Within ML-r²SCAN, the (021) surface of Y4MnN5 in Pmmm is found to have a work function of 2.82 eV.
Within ML-r²SCAN, a Fe₄ZnAl(010) slab in Cmmm, No. 65 is found to have a work function of 4.45 eV.
Within ML-r²SCAN, an YbZr₂H₆(001) slab in P4/nmm, No. 129 is found to have a work function of 3.09 eV.
a SrGe₇(331) slab in Fm-3m, No. 225 was studied in ML-r²SCAN, where its work function equals 3.76 eV.